Predictions of a model fitted to DFT (not calculations).

ML-r2SCAN run on glassy magnesium zirconium oxynitride (Mg0.61Zr0.39O0.799N0.394) (remark: a learned potential made the glass) finished: dielectric constant κ (static) = 18.0